Surrogate-model predictions

polar orthorhombic hafnium dioxide (No. 29), defect pair of substitutional Lu on the Hf site and substitutional Sr on the Hf site (LuHf–SrHf) | ML-hybrid DFT (HSE06) (remark: shallow levels aren't counted) | (3-/-) defect level above the top of the valence band: 1.45 eV